Values estimated by a neural network for real and hypothetical materials (not simulated directly):

Compound, Theory, Remark, Electron barrier [eV]
a-Be0.5Zn0.5O0.73N0.18/GaN interface, ML-r2SCAN with hybrid band edges, a learned potential made the glass; this method failed a lab check, 0.68
a-Ga0.7Al0.3O1.5/4H-SiC interface, ML-r2SCAN with hybrid band edges, a learned potential made the glass; this method failed a lab check, -0.61